Within ML-r²SCAN, In5Co [R32] is found to have a hyperbolic spectral bandwidth Δ(ħω) of 0.00 eV.

HgPt2Mg5 [P-1] was studied in ML-r²SCAN, where its hyperbolic spectral bandwidth Δ(ħω) equals 0.00 eV.

Within ML-r²SCAN, Zr3PAu2Zn3 [P-62m] is found to have a hyperbolic spectral bandwidth Δ(ħω) of 0.00 eV.

Pt9CuGa2 [P4/mmm] was studied in ML-r²SCAN, where its hyperbolic spectral bandwidth Δ(ħω) equals 0.00 eV.

Mg2Sc9Sn2P4Au2 [P21] was studied in ML-r²SCAN, where its hyperbolic spectral bandwidth Δ(ħω) equals 0.00 eV.

Sr3SmCd2Ge6 [Cmmm] was studied in ML-r²SCAN, where its hyperbolic spectral bandwidth Δ(ħω) equals 0.00 eV.

Within ML-r2SCAN+rVV10, CaHgGaBi [Pmmm] is found to have a hyperbolic spectral bandwidth Δ(ħω) of 0.00 eV.

Within ML-r²SCAN, BaRh2GeTl4 [R-3m] is found to have a hyperbolic spectral bandwidth Δ(ħω) of 0.00 eV.